The numbers that follow are not calculations or measurements: all are machine-learned estimates of what the specified method would give. Some random noise has been added.

Modelling a complex of the Se-on-O substitution and substitutional Cl on the O site at nearest-neighbour separation in In2O3 with ML-predicted HSE06, one finds that the pair binding energy (energy of the isolated neutral defects minus that of the neutral pair) is -0.3 eV.
The ML-predicted HSE06 data give the interstitial detachment energy (cost of moving the added interstitial far from the cluster, all species neutral) for Co at an interstitial site attached to a vacancy whose nearest neighbours include one Mg in silicon as 2.82 eV.
The ML-predicted HSE06 result for the binding energy of the added interstitial of the Sn4V cluster in Si (Fd-3m) after capturing an interstitial Au atom (remark: all defects neutral) is 2.9 eV.
ML-predicted r2SCAN+rVV10 predicts the film-substrate work of separation (including relaxation, with the impurity remaining on the surface where it is more stable) for TiO2(110) (rutile structure) covered first with Cr impurities at 6.5e14 cm⁻² and then with Zn(0001) (remark: this method failed a lab check: a work of adhesion's change between two substrates) to be 2.0 J/m2.
In ML-predicted r2SCAN, the segregation energy (energy change on moving the dopant from inside the semiconductor to its most stable interface site) associated with substitutional P on the Si site at the Au2Ga (relaxed from COD 1510410)/Si(001) interface (remark: an idealized interface) is about -0.5 eV.
For a layer of In(101) on a substrate of B-ended aluminium diboride-type VB2(0001) with O at 1 monolayer coverage sandwiched between them (remark: this method has passed no lab check, and failed one on pairs that react), ML-predicted r2SCAN+rVV10 gives the interfacial work of separation as about 1.17 J/m².
Based on ML-predicted HSE06, the trapping energy (energy released when the neutral cluster binds one more neutral interstitial) for the Fe interstitial attached to a vacancy decorated with two Sb on adjacent substitutional sites in Ge (Fd-3m) is estimated at 3.2 eV.
In ML-predicted r2SCAN+rVV10, the interfacial work of separation associated with Tl(0001)/CrB-type NbB(111) with 1.38 ML of C between film and substrate (remark: this method has passed no lab check, and failed one on pairs that react) is about 0.7 J/m2.
Result for the first-neighbour pair formed by an interstitial Pt atom and Na substituting for Ge in SiGe (F-43m) (remark: all defects neutral), ML-predicted HSE06 level, pairwise binding energy: 3.3 eV.
In the case of Li at an interstitial site at the junction of amorphous SiO2 and Ge(001) (remark: an idealized interface; a learned potential made the glass), the segregation energy (minimum dopant energy over interface sites minus its energy within the semiconductor) from ML-predicted r2SCAN is -2.9 eV.
Entry for a monovacancy with three Ga substituted in its first shell in germanium with an extra Hf atom between lattice sites attached: ML-predicted HSE06 trap binding energy (last interstitial only, all species neutral, positive if trapped) = about 2.23 eV.
The ML-predicted r2SCAN value of the best-site segregation energy for Nb at an interstitial site placed at the AuSn (relaxed from COD 1510301)-on-Si(001) interface (remark: an idealized interface) is -2.4 eV.
ML-predicted HSE06 neutral-pair binding energy (positive when the pair is more stable than its separate neutral parts) for substitutional B on the Si site directly beside an extra S atom between lattice sites in HfSiO4: about 2.6 eV.
Method: ML-predicted r2SCAN+rVV10; property: relaxed film-substrate work of separation; structure: the Pd(111)/rutile-type TiO2(101) interface with an amount of O equivalent to 0.60 ML (remark: this method failed a lab check: a work of adhesion's change between two substrates); value: 0.5 J/m².
The ML-predicted HSE06 binding energy (separated minus paired, all defects neutral) for a defect pair in BeO with Bi substituting for O next to the Ta interstitial is 3.47 eV.
The ML-predicted r2SCAN relaxed interfacial work of separation for Al-ended AlB2(0001) (aluminium diboride structure) covered first with 11.0 H atoms per square nanometre and then with Cd(0001) (remark: not checked against measurements) is 0.4 J/m².
